At the ML-DFT-r2SCAN level, Ca24Zr6Cd3Ge3N2 (space group P1) shows an electrical resistivity at 300 K of 138 μΩ-cm.
According to ML-DFT-HSE06, a (01-12)-oriented Ba2La2NiTe2O12 surface (space group R-3, No. 148) (from the bulk band edges) has an ionization energy of 6.10 eV.